Machine-learning estimates, not calculations

estimated r2SCAN gives As_i(+1) in wurtzite AlN a rate-limiting migration barrier of 1.1 eV.
surrogate HSE06 gives a complex of a Si_N substitution and titanium in place of one boron atom in h-BN in P63/mmc (remark: shallow levels aren't counted) a +4/+3 level, VBM-referenced of 0.13 eV.
surrogate HSE06 gives As on La's site next to Li on La's site in hexagonal La2O3 in P-3m1 (remark: shallow levels aren't counted) a location of ε(+2/0) above the valence band edge of 1.18 eV.
ML-HSE06 gives Se on As's site next to a vacancy of B in cubic BAs a binding energy associated with Se_As(+1) + v_B(-2) → Se_As–v_B(-1) of 2.13 eV.
ML-estimated HSE06 gives Br on S's site next to Si on S's site in bulk 2H-MoS2 an energy gain upon Br_S(+1) + Si_S(-1) → Br_S–Si_S(0) of 0.43 eV.
surrogate HSE06 predicts that Al on Ga's site next to interstitial Cu in zinc-blende GaAs has a binding energy (positive if they attract) (between neutral defects) of 0.07 eV.
ML-HSE06 gives one Hf atom in place of a host W atom immediately neighbouring the W monovacancy in bulk 2H-WS2 a binding energy evaluated at the conduction band's bottom of -0.69 eV.
estimated HSE06 predicts that a Pd_Si substitution beside a Ga_Si substitution in Si-I has a binding energy for all-neutral constituents of 1.16 eV.
ML-predicted HSE06 predicts that the Mo_Ga-P_O pair in β-Ga2O3 (remark: shallow levels aren't counted) has a (+5/+3) level measured from the valence band maximum of 1.28 eV.
estimated HSE06 predicts that a nearest-neighbor pair of a beryllium interstitial and a V_O vacancy in wurtzite ZnO has a binding energy of the complex formed via v_O(+2) + Be_i(+2) → v_O–Be_i(+4) of -1.54 eV.
ML-estimated HSE06 predicts that a complex of Cl at a P site and Ti on the In site in zinc-blende InP in F-43m has a binding energy when E_F lies at the valence band's top of -0.56 eV.
surrogate HSE06 gives a nearest-neighbor pair of Y substituting for Ga and P substituting for N in wurtzite GaN a pair binding energy for a Fermi level at the conduction band's bottom of -0.44 eV.
ML-estimated r2SCAN gives diffusing Cu interstitials with charge -1 in 4H-SiC a long-range migration barrier of 0.93 eV.
ML-estimated r2SCAN gives La substituting Be and migrating via a Be vacancy in charge state -1 in BeO (wurtzite) an energy barrier for diffusion (excluding formation) of 2.59 eV.
ML-HSE06 gives Sb on the Sr sublattice in the first coordination shell of the Fe-on-Ti substitution in tetragonal SrTiO3 (remark: shallow levels aren't counted) a (-1/-3) level measured from the valence band maximum of 3.29 eV.
estimated HSE06 gives the 1NN complex of the O monovacancy with one Nb atom in place of a host Al atom in α-Al2O3 a binding energy of the pair in charge state -4 of 2.48 eV.
ML-estimated HSE06 gives P on O's site next to Si on O's site in α-quartz SiO2 (remark: shallow levels aren't counted) a +1/0 level relative to the VBM of 3.94 eV.
ML-predicted HSE06 gives a C_O substitution paired with a Be interstitial in baddeleyite-type HfO2 (remark: shallow levels aren't counted) a transition level above valence band (+2/0) of 2.32 eV.
surrogate HSE06 gives a nearest-neighbor pair of a titanium atom occupying a copper site and sodium on the copper site in cuprite Cu2O (remark: shallow levels aren't counted) a ε(+1/0) referenced to the valence band edge of 1.85 eV.
estimated HSE06 gives scandium replacing a silicon atom beside gallium at a hafnium site in HfSiO4 in I41/amd a binding energy (positive if they attract) (Ga_Hf(0) + Sc_Si(+1) → Ga_Hf–Sc_Si(+1)) of 1.26 eV.
ML-estimated HSE06 gives a complex of the O vacancy and an extra, interstitial K atom in baddeleyite (ZrO2) a reaction energy gain for v_O(+2) + K_i(+1) → v_O–K_i(+3) of 0.03 eV.
surrogate HSE06 predicts that a complex of a single Li atom replacing Si and an extra H atom between lattice sites at nearest-neighbour separation in SiGe, ordered as zinc blende (the real alloy is random) has a binding energy (positive if they attract) (between neutral defects) of 1.93 eV.
ML-r2SCAN gives migration of interstitial W in GeO2 in P3121 (α-quartz, charge +4) an activation energy for migration of 1.61 eV.
surrogate HSE06 gives a complex of substitutional Cu on the Hf sublattice and a Li interstitial in Hf0.5Zr0.5O2 in hafnia's polar orthorhombic form, with Hf and Zr in alternate (001) planes a complex binding energy, Cu_Hf(-2) + Li_i(+1) → Cu_Hf–Li_i(-1) of 1.19 eV.